Surrogate-model predictions

NdPt2(110) on an Au(111) substrate
functional: ML-predicted r2SCAN+rVV10
work of separation W_sep: 2.6 J/m²

Fm-3m HfB12(111) on P21/c La2Si2O7(001)
functional: ML-predicted r2SCAN+rVV10
remark: this method failed a lab check: work of separation
work of separation W_sep: 1.33 J/m²

CuPd(110) on ζ-Fe2N-type V2C(111)
functional: ML-predicted r2SCAN+rVV10
remark: this method has passed no lab check, and failed one on pairs that react
work of separation W_sep: 3.54 J/m²

Fd-3m MgCu2(100) on R-3m Ge4As2Te7(0001)
functional: ML-predicted r2SCAN+rVV10
remark: this method failed a lab check: work of separation
work of separation W_sep: 1.17 J/m²